Note: every value here is a machine-learned estimate of the named method's result; none was calculated or measured. Some random noise has been added.

The surrogate r2SCAN functional places the relaxed work of separation for Ta(110) deposited over an amount of H equivalent to 0.80 ML on tetragonal zirconia-type HfO2(001) (remark: not checked against measurements) at 0.92 J/m².
With the surrogate r2SCAN functional, the interface segregation energy for the TiNi2Ga (relaxed from COD 1522461)/Ge(110) heterointerface hosting the Zn_i defect (remark: an idealized interface) works out to about -1.4 eV.
If surrogate r2SCAN+rVV10 is used for the Cd(0001)-on-HfC(001) (rock salt structure) interface carrying O at an areal density of 12.1 nm^-2 (remark: this method has passed no lab check, and failed one on pairs that react), the resulting work of separation (relaxed separated slabs minus the joined interface, per unit area, with the impurity on its preferred side) is 1.7 J/m².
We report the surrogate r2SCAN segregation energy for Bi at a site normally held by Si at the interface of NbCr2 on Si(001) (remark: an idealized interface) as -2.0 eV.
